Estimates, from a fitted model

# ML-estimated energy gap [eV]; ML-estimated melting point [K]; ML-estimated volume modulus [gigapascals]; ML-estimated static dielectric constant
RbErHgS3 = 3.1 1300 37.2 12.9
Ba2Cd0.95Mg0.05WO6 = 3.6 2000 128 25.7
MgGa4Sb4S = 1.0 1100 57 14.3
Sc2V2F7 = 3.3 1500 88 8.1
SrPd2Se4 = 0.9 1100 43.4 16.1
K1.22Cs0.03Bi7.25Pb3.5Se15 = 0.46 1100 40.5 111
Zn0.99Cd0.01Te = 2.3 1500 49.9 10.0
SrHgSiSe4 = 2.6 1200 38.0 13.6
Lu0.53Dy0.47VO4 = 3.6 2000 137 11.0
KZr0.13W1.87S6 = 1.6 1000 20.6 11.7
NaYb0.85Ga0.15P2Se6 = 1.4 1000 28.7 11.3
CaPr2PdO5 = 2.3 2200 133 22.1
Rb3InP2 (P21/c) = 1.2 960 19.8 10.6
GaSb0.93As0.07 = 0.66 960 57 15.8
K6P3.51Nb0.49O22 = 3.0 770 22.9 5.5
SnO3 = 3.3 1200 91 10.2
Al0.08Ga2.92Os = 0.71 1400 120 27.8
CuGa0.92Al0.08S2 = 2.5 1500 93 9.0
Cd0.63Hg0.37Te = 0.61 1100 40.2 13.7
GeHgS2 (Pnma) = 2.1 770 25.8 16.2
K0.5Cu1.5Se = 1.2 1100 39.9 12.9
Cu2Si4Te7 = 1.0 830 28.4 12.6
K6Zn9Si6GeSe25 = 2.7 1000 25.0 9.0
Zn0.8TeMn0.2 = 2.3 1300 45.4 10.5